Machine-learning estimates, not calculations

compound; method; remark; work of separation [J/m²]
DyNiSb(100) [F4̄3m] covered by V₈N(100) [P4₂/mnm]; surrogate r²SCAN+rVV10; this method failed a lab check: work of separation; 3.31
Ti₂C(110) [Fd3̄m] covered by FeRh(100) [Pm3̄m]; surrogate r²SCAN+rVV10; -; 4.51
Pd₇Se₂(001) [P2₁/c] covered by MoB₂(101̄4) [R3̄m]; surrogate r²SCAN+rVV10; -; 2.8
CsCl(110) [Pm3̄m] covered by TiAl(110) [P4/mmm]; surrogate r²SCAN+rVV10; this method failed a lab check: work of separation; 0.44